compound, symmetry, theory, predicted band gap [eV]
In12Si7Se12, Cmmm, ML-HSE06, 0.5
Mg5HgS6, "C2/c, #15", ML-HSE06, 2.2
Ca4Hf3ZrN8, "Fd-3m, #227", ML-HSE06, 1.2
Cs2Tl4O7, "P-31m, #162", ML-HSE06, 1.1
CsInSb4, "C2, #5", ML-HSEsol, 1.3
CsLiOsO4, "I-4, #82", ML-HSE06, 2.7
Sr4Ca3BiPt2Au, Cmcm, ML-HSE06, 0.0
C12H24N10O8Zn, "P-1, #2", ML-HSE06, 4.5
Zn2GeCoSe4, "Pmn2_1, #31", ML-HSE06, 1.9
(H3O)4HfRuF12, P-1, ML-HSE06, 2.7
Be2AlSbS2, Cmc21, ML-HSE06, 2.4
Zr4Ti2TaMoS16, "C2/m, #12", ML-HSE06, 0.6
Rb4NaCe3Bi2MoS9, "Amm2, #38", ML-HSE06, 0.5
CaZrGeO5, "C2/c, #15", ML-HSE06, 5.7
TiSi23N32, R-3m, ML-GW (G0W0@r2SCAN), 3.9
Li2EuGeS4, "R3, #146", ML-HSE06, 2.2